Values estimated by a neural network for materials that may not exist

Calculations on Eu replacing Ga (Eu_{Ga}) in ordered Ga0.5Al0.5As [R3m] with ML-r2SCAN with HSE06 band edges (remark: further charges may be stable) yield a transition level above valence band (0/-1) of 0.89 eV.